Estimates, from a fitted model

# ML-estimated band-gap energy [electronvolts]; ML-estimated melting point [K]; ML-estimated Debye temperature Θ_D [kelvin]; ML-estimated heat of formation [eV/atom]
TlAl(AsO₃)₂ = 3.9, 1000, 307, -1.85
Sn₀.₉In₀.₁Bi₂Te₄ = 0.24, 850, 151, -0.26
Rb₃Rh₀.₁₄As₆.₈₆ = 1.2, 870, 157, -0.40
ClNdTe = 1.7, 1500, 232, -2.10
Ga₀.₉₅Al₀.₀₅S = 2.6, 1200, 252, -1.09
V₂Cd₁.₈₅Ca₀.₁₅O₇ = 2.8, 1200, 357, -2.12
Nd₈Sb₂S₁₅ = 2.1, 1600, 277, -1.94
Rb2ZnSn3Te8 = 1.1, 820, 135, -0.51